Estimated by a model fitted to DFT

ML-r2SCAN+rVV10 predicts that BaF2(111) [Fm-3m] on a CeO2(110) [Fm-3m] substrate has an interface separation energy of 0.89 J m-2. ML-r2SCAN+rVV10 predicts that Pt3Sn(111) on LaScO3(100) (orthorhombic perovskite structure) (remark: this method failed a lab check: a work of adhesion's change between two substrates) has a work of interfacial separation per unit area of 1.24 J m-2. ML-r2SCAN+rVV10 gives VN(100) [Fm-3m] on a NaBr(100) [Fm-3m] substrate (remark: this method failed a lab check: work of separation) an interface separation energy of 0.4 J m-2. ML-r2SCAN+rVV10 gives PtSi(101) [Pnma] on a HfB2(11-20) [P6/mmm] substrate an interface separation energy of 3.59 J m-2.